1. MgO6TeTi (space group P-31c), neutral missing Mg atom (V(Mg)), Mg-rich regime: ML-r²SCAN formation energy 10.51 eV
2. Fe3Ge (space group P63/mmc), neutral Fe vacancy, Fe-rich: ML-r²SCAN formation energy 0.93 eV
3. SrPdAs2 (space group C2/m), neutral Sr vacancy, Sr-rich: ML-r²SCAN formation energy 3.92 eV
4. Eu2GeS4 (space group P2_1), neutral missing S atom (V(S)), S-rich regime: ML-r²SCAN formation energy 1.94 eV
5. hafnium silicon selenide (space group P4/nmm), neutral missing Se atom (V(Se)), Se-rich regime: ML-r²SCAN formation energy 3.89 eV
6. Pd2TiIr5B2 (space group P4/mbm), neutral B vacancy, B-rich: ML-r²SCAN formation energy 1.39 eV
7. sodium neptunium oxide (Na6NpO6) (space group R-3), neutral missing O atom (V(O)), O-rich regime: ML-r²SCAN formation energy 4.86 eV
8. ilmenite-type calcium stannate, neutral missing O atom (V(O)), O-rich regime: ML-HSE06 formation energy 4.64 eV
9. Y2MgRuO6 (space group P21/c), neutral O vacancy, O-rich: ML-r²SCAN formation energy 4.77 eV
10. Cs4Hf3O9 (space group P-1), neutral missing O atom (V(O)), O-rich regime: ML-r²SCAN formation energy 1.81 eV
11. uranium chromium bismuth germanide (U2CrBi4Ge2) (space group I4/mmm), neutral missing Cr atom (V(Cr)), Cr-rich regime: ML-r²SCAN formation energy 0.31 eV
12. La3Ag6In5 (space group Immm), neutral La vacancy, La-rich: ML-r²SCAN formation energy 2.88 eV
13. B8Cr3CuO24Ru4 (space group P-1), neutral missing O atom (V(O)), O-rich regime: ML-r²SCAN formation energy 4.56 eV
14. Ba3LaZr2Ti2N8 (space group Cm), neutral N vacancy, N-rich: ML-r2SCAN+rVV10 formation energy 3.59 eV
15. AlCuSeTe (space group I2_12_12_1), neutral missing Se atom (V(Se)), Se-rich regime: ML-r²SCAN formation energy 3.37 eV
16. Cl4Np2O5 (space group P-1), neutral missing O atom (V(O)), O-rich regime: ML-r²SCAN formation energy 1.52 eV
17. Br4SSc5 (space group Immm), neutral missing S atom (V(S)), S-rich regime: ML-r2SCAN+rVV10 formation energy 4.42 eV
18. Cu2Mg3S4 (space group P42/nmc), neutral Mg vacancy, Mg-rich: ML-r2SCAN+rVV10 formation energy 3.50 eV
19. calcium copper antimonide (CaCu2Sb2) (space group P4/nmm), neutral missing Cu atom (V(Cu)), Cu-rich regime: ML-r²SCAN formation energy -0.04 eV
20. sodium tetrafluoroaurate (space group P2_1/c), neutral missing F atom (V(F)), F-rich regime: ML-r2SCAN+rVV10 formation energy 2.85 eV
21. DyS (space group Fm-3m), neutral Dy vacancy, Dy-rich: ML-r2SCAN+rVV10 formation energy 1.42 eV
22. Ag2SiTe4Zn (space group I-42m), neutral missing Ag atom (V(Ag)), Ag-rich regime: ML-r2SCAN+rVV10 formation energy 0.04 eV
23. barium cadmium gallium oxide (BaCdGa4O8) (space group I222), neutral missing Cd atom (V(Cd)), Cd-rich regime: ML-r²SCAN formation energy 6.35 eV
24. As3BO12Sc2 (space group P6_3/m), neutral missing O atom (V(O)), O-rich regime: ML-r²SCAN formation energy 2.50 eV